These calculated values have been blurred a little, so none is exact.

Approximate r2SCAN puts the interfacial segregation energy relative to bulk Al$_{0.25}$Ga$_{0.75}$As for In in place of Al or Ga at the interface of Al0.25Ga0.75As on GaAs(001) (1.56×10¹⁴ per cm²) at 0.03 eV.
For an interfacial N_Ge or N_Si defect in the Ge/Si(110) heterostructure (areal density 1.59 × 10¹⁴ cm⁻²) (remark: another sort of site lies lower), the solute segregation energy ΔE$_{seg}$ referenced to a bulk-like site in Ge expected from approximate HSE06 is -0.60 eV.
Note on interstitial Na at the Ge/Si(111) interface (areal density 1.95 × 10¹⁴ cm⁻²): solute segregation energy ΔE$_{seg}$ referenced to a bulk-like site in Ge with approximate HSE06 is about -0.1 eV.
Estimated interfacial segregation energy relative to bulk GaAs for Cu in an interfacial interstitial site of the GaAs/Ge(001) heterostructure (areal density 1.55 × 10¹⁴ cm⁻²) (remark: another sort of site lies lower) (approximate HSE06): -0.35 eV.
Turning to a substitutional Be impurity (Ge or Si site) at the Si$_{0.75}$Ge$_{0.25}$-on-Si(001) interface (areal density 1.69 × 10¹⁴ cm⁻²) (remark: the alloy is an ordered stand-in), the approximate r2SCAN interfacial segregation energy relative to bulk Si$_{0.75}$Ge$_{0.25}$ amounts to about 0.1 eV.
If you need the interfacial segregation energy relative to bulk Si$_{0.5}$Ge$_{0.5}$ for As in place of Ge or Si at the interface of Si0.5Ge0.5 on Si(110) (1.19×10¹⁴ per cm²) (remark: the alloy is an ordered stand-in), approximate r2SCAN gives about 0.0 eV.
System: substitutional Mn on the Al or Ga site at the Al$_{0.25}$Ga$_{0.75}$As/GaAs(001) heterointerface (areal density 1.56 × 10¹⁴ cm⁻²); functional: approximate HSE06; interfacial segregation energy relative to bulk Al$_{0.25}$Ga$_{0.75}$As: about -0.04 eV.
According to approximate r2SCAN, the solute segregation energy ΔE$_{seg}$ referenced to a bulk-like site in Si for In substituting for Ge or Si at the Si/Si$_{0.75}$Ge$_{0.25}$(001) interface (areal density 0.83 × 10¹⁴ cm⁻²) (remark: the alloy is an ordered stand-in) equals about 0.00 eV.
The entry for substitutional Sc on the Al or Ga site at the AlAs/GaAs(001) heterointerface (areal density 1.56 × 10¹⁴ cm⁻²) records the approximate r2SCAN interfacial segregation energy relative to bulk AlAs as about 0.05 eV.
Next is Sc in place of Al, Ga or In at the interface of In0.5Al0.5As on In0.5Ga0.5As(001) (0.72×10¹⁴ per cm²), where approximate r2SCAN puts the interfacial segregation energy relative to bulk In$_{0.5}$Al$_{0.5}$As at -0.05 eV.
Estimated interfacial segregation energy relative to bulk In$_{0.5}$Ga$_{0.5}$P for S in place of As or P at the interface of In0.5Ga0.5P on GaAs(001) (0.78×10¹⁴ per cm²) (approximate r2SCAN): about -0.02 eV.
Going by approximate HSE06, the solute segregation energy ΔE$_{seg}$ referenced to a bulk-like site in Ge for Cl in an interfacial interstitial site of the GaAs/Ge(110) heterostructure (areal density 1.46 × 10¹⁴ cm⁻²) should be -0.39 eV.
Here the interfacial segregation energy relative to bulk GaAs for sulfur substituted for arsenic at the interface of In$_{0.25}$Ga$_{0.75}$As grown on GaAs(001) (areal density 1.56 × 10¹⁴ cm⁻²) is given by approximate HSE06 as -0.2 eV.
For substitutional Be on the Al or Ga site at the AlAs/GaAs(001) heterointerface (areal density 0.78 × 10¹⁴ cm⁻²), the interfacial segregation energy relative to bulk GaAs at the approximate r2SCAN level of theory is 0.06 eV.
